{"formula": "PAlAs", "sg": "P42/mmc", "case": "(101) surface", "xc": "ML-r2SCAN meta-GGA", "γ_surf [J m⁻²]": 0.61}
{"formula": "Nb4Hg3Sn", "sg": "P4/mmm", "case": "(102) surface", "xc": "ML-r2SCAN meta-GGA", "γ_surf [J m⁻²]": 1.40}